Machine-learning estimates for known or invented materials

ML-r²SCAN+rVV10 shifted to the HSE06 gap predicts that Li9Mg2PbCl12 (P-3) has a RI at 589 nm (polarization ⊥ c) of 1.79.
ML-r²SCAN+rVV10 gives K3Li6Gd2RhCl6F12 (No. 148) a formation enthalpy with spin-orbit coupling of -2.98 eV per atom.